Machine-learning estimates, not calculations

| crystal | symmetry | system | theory | remark | transition level below conduction band (+2/+1) [eV] |
|---|---|---|---|---|---|
| monoclinic HfO2 | P21/c | Nb_Hf-Be_Hf | surrogate HSE06 | shallow levels aren't counted | 5.18 |